ML-r2SCAN meta-GGA gives Y2ScRhAl3Si2 in Amm2 an interband imaginary permittivity ε″ at 2 eV of 20.6.
ML-r²SCAN+rVV10 gives amorphous Ge₃₂Sb₂₄Te₄₄ (remark: a learned potential made the glass) a CN_avg of 3.0.
ML-r²SCAN+U gives Mn₃CaRb₄F₁₂ in P1̄, no. 2 a splitting between the top valence band and the next same-spin band of 0.011 eV.
ML-r²SCAN+rVV10 predicts that Bi₄PtMn in P2₁/c, no. 14 has a DOS at EF with SOC of 0.431 per eV per atom.
ML-r²SCAN+rVV10 and r²SCAN predicts that NaPrS2 in P4/mmm has a polaron binding energy E_pol (electron) of 66 meV.
ML-r²SCAN+rVV10 shifted to the HSE06 gap gives Al₂S₂BrCl in Cm, no. 8 a birefringence at 589 nm of 0.088.
ML-r2SCAN meta-GGA gives Hf₂PtO₆ in P4₂/mnm, no. 136 a predicted Eg (direct) of 1.99 eV.
ML-r2SCAN meta-GGA gives Zn₂SnMg₃ in P4/mmm, no. 123 a Debye temperature θD of 246 K.
ML-r²SCAN+rVV10 gives amorphous Ge₁₆As₁₉Se₆₅ (remark: a learned potential made the glass) a CN_avg of 2.5.
ML-r2SCAN meta-GGA predicts that PdLa₂CaO₆ in P2₁/c, no. 14 (at 300 K) has a phonon frequency below which 90% of the heat is carried of 158 cm⁻¹.
ML-r²SCAN+rVV10 shifted to the HSE06 gap gives Cu2ReCl6 in P321 an absorption threshold for vertical transitions at α = 10 μm⁻¹ of 2.36 eV.
ML-r2SCAN meta-GGA gives AuGa₅La₂ in I4/mmm, no. 139 an elastic stiffness constant C33 of 116 GPa.
ML-r2SCAN meta-GGA gives RaLi₄P₂ in R3̄m, no. 166 an energy of formation including the spin-orbit interaction of -0.90 eV per atom.
ML-r2SCAN meta-GGA gives GaTiSc₂N in P4/mmm, no. 123 an energy of formation including the spin-orbit interaction of -1.18 eV per atom.
ML-DFT (PBEsol) predicts that In₄MgP₂ in P4₂/mnm, no. 136 has a net spin moment of 0.000 μB per atom.
ML-r2SCAN meta-GGA gives Ca11HgO12 in P4/mmm a calculated density of 4.18 g/cc.
ML-r2SCAN meta-GGA gives Nb₂Fr₈O₉ in C2, no. 5 a rate of change of the band gap with pressure of 100 meV/GPa.
ML-r2SCAN meta-GGA gives V₇Sc₇N₁₀O₄ in R3̄m, no. 166 a Young's modulus of 353 GPa.
ML-r2SCAN meta-GGA gives Ga₅Ir₄Mn in P4/mmm, no. 123 a largest principal plasma frequency of 4.34 eV.
ML-r2SCAN meta-GGA predicts that TiNbTe5O5 in P21/m has a spin-orbit-corrected cohesive energy E_coh of 4.60 eV per atom.
ML-r2SCAN meta-GGA gives Zn₂ZrHf₃ in P4/mmm, no. 123 a minimum unscreened plasma frequency of 1.96 eV.
ML-r²SCAN+SOC predicts that Fe₆H₁₅NiF₆N₃P in P1̄, no. 2 has a r2SCAN Eg w/ SOC of 0.71 eV.
ML-r²SCAN and r²SCAN+rVV10 predicts that lead sulfate (PbSO₄) in P1̄, no. 2 has an ionic dielectric constant of 19.4.
ML-r2SCAN meta-GGA gives SnPd₂Sb in Pmma, no. 51 an elastic stiffness constant C66 of 49.4 GPa.